Estimated by a model fitted to DFT

According to ML-estimated r2SCAN+rVV10, trigonal Sm<sub>2</sub>O<sub>2</sub>Se(01-11) grown on cubic cadmium telluride (110) has a work of separation of 0.4 J/m². At the ML-estimated r2SCAN+rVV10 level, α2-Ti<sub>3</sub>Al(0001) grown on cubic boron arsenide (111)B (remark: this method failed a lab check: work of separation) shows a work of separation of 3 J/m². According to ML-estimated r2SCAN+rVV10, thallium(0001) deposited on dititanium nitride (101) (remark: this method has passed no lab check, and failed one on pairs that react) has a work of separation of 1.8 J/m². According to ML-estimated r2SCAN+rVV10, cubic LaCd(111) grown on titanium disilicide (111) [Fddd] has a work of separation of 2.5 J/m².